Estimated by a model fitted to DFT

With ML-estimated r2SCAN+rVV10, we obtain for a film of cubic Co₂MnGa(111) on orthorhombic Ru₅Si₃(010) a work of separation of 4.85 J/m².
Calculations on a film of orthorhombic FeAs₂(101) on rhombohedral CuAlO₂(011̄2) with ML-estimated r2SCAN+rVV10 yield a work of separation of 0.88 J/m².